Machine-learning estimates, not calculations

compound, system, theory, migration barrier [eV]
SiC, "Ta_int, q = +1, 4H", surrogate r2SCAN, 2.2